These calculated values have been blurred a little, so none is exact

Within approximate HSE, a nearest-neighbor C_{O}–Mg_{Hf} pair in monoclinic hafnium dioxide (P21/c) is found to have a binding energy (positive if they attract) (C_O(+2) + Mg_Hf(-2) → C_O–Mg_Hf(0)) of 1.97 eV.